Surrogate-model predictions

## In(101) on a Ti-terminated 211 MAX-type Ti2GaC(0001) substrate
surrogate r2SCAN+rVV10 results
remark: this method has passed no lab check, and failed one on pairs that react
work of separation (WoS): 3.19 J m⁻²

## trigonal BaMg2Sb2(10-11)/hexagonal WSe2(0001)
surrogate r2SCAN+rVV10 results
work of interfacial separation: 0.34 J m⁻²

## hexagonal Al5C3N(0001)/rhombohedral YOF(0001)
surrogate r2SCAN+rVV10 results
work of interfacial separation: 0.51 J m⁻²

## α-Pt2Si(100)/rock-salt KH(110)
surrogate r2SCAN+rVV10 results
remark: this method failed a lab check: work of separation
work of interfacial separation: 1.16 J m⁻²

## Re(0001) on a rock salt-type NaF(110) substrate
surrogate r2SCAN+rVV10 results
remark: this method failed a lab check: a work of adhesion's change between two substrates
work of separation (WoS): 0.54 J m⁻²

## bcc Nb(111)/cubic BP(110)
surrogate r2SCAN+rVV10 results
remark: this method failed a lab check: work of separation
work of interfacial separation: 3.1 J m⁻²

## tetragonal MoO2(100)/cubic TiIr3(111)
surrogate r2SCAN+rVV10 results
work of interfacial separation: 2.76 J m⁻²

## L12 ScRh3(110)/monoclinic PbTi3O7(100)
surrogate r2SCAN+rVV10 results
remark: this method failed a lab check: work of separation
work of interfacial separation: 2.07 J m⁻²

## orthorhombic IrSi(011)/rhombohedral KYS2(0001)
surrogate r2SCAN+rVV10 results
remark: this method failed a lab check: work of separation
work of interfacial separation: 0.41 J m⁻²

## Fm-3m ThSe(100) on P63/mmc Cd(10-11)
surrogate r2SCAN+rVV10 results
work of interfacial separation: 1.41 J m⁻²

## Fm-3m Rh(100) on I41/amd TbAsO4(110)
surrogate r2SCAN+rVV10 results
remark: this method failed a lab check: work of separation
work of interfacial separation: 1.27 J m⁻²

## P6/mmm TiB2(0001) on R-3m B6O(10-11)
surrogate r2SCAN+rVV10 results
remark: this method failed a lab check: work of separation
work of interfacial separation: 5.77 J m⁻²

## cubic InAs(110)/tetragonal Ba2ZrO4(110)
surrogate r2SCAN+rVV10 results
work of interfacial separation: 0.58 J m⁻²

## P63/mmc MoSe2(0001) on R-3 CaSnO3(01-12)
surrogate r2SCAN+rVV10 results
work of interfacial separation: 0.42 J m⁻²

## cubic RbHgF3(100)/trigonal Ho2O2Se(0001)
surrogate r2SCAN+rVV10 results
work of interfacial separation: 1.28 J m⁻²

## orthorhombic SrSnO3(001)/orthorhombic PdS2(001)
surrogate r2SCAN+rVV10 results
work of interfacial separation: 0.41 J m⁻²

## Fm-3m Ni(111) on Pm-3m Cu3Au(110)
surrogate r2SCAN+rVV10 results
work of interfacial separation: 3.16 J m⁻²

## hexagonal C(0001)/cubic FeRh(100)
surrogate r2SCAN+rVV10 results
work of interfacial separation: 1.36 J m⁻²

## hexagonal TaB2(10-11)/B2 VTc(111)
surrogate r2SCAN+rVV10 results
work of interfacial separation: 3.94 J m⁻²

## β′-TaRu(110)/monoclinic Ba3P14(010)
surrogate r2SCAN+rVV10 results
remark: this method failed a lab check: work of separation
work of interfacial separation: 2.7 J m⁻²

## Ba(110) on a Ti-terminated tetragonal perovskite-type PbTiO3(100) substrate
surrogate r2SCAN+rVV10 results
remark: this method failed a lab check: a work of adhesion's change between two substrates
work of separation (WoS): 2 J m⁻²

## Pmmm KAuO2(001) on Fddd RuAl2(111)
surrogate r2SCAN+rVV10 results
work of interfacial separation: 0.31 J m⁻²

## fcc Ag(111)/cubic TbHg(110)
surrogate r2SCAN+rVV10 results
work of interfacial separation: 2.01 J m⁻²

## trigonal PtSe2(0001)/δ-Ni2Si(001)
surrogate r2SCAN+rVV10 results
work of interfacial separation: 1.3 J m⁻²